Calculated results with some random noise added

Compound; Space group; Case; Theory; Result
Si2N2O; Cmc21; C on the N sublattice and a vacancy on the O sublattice side by side; approximate HSE06; transition level above valence band (+2/+1) -0.07 eV
4H-SiC; -; interstitial O paired with interstitial O; approximate HSE06; thermodynamic charge transition level (0/-2) from the valence band 2.14 eV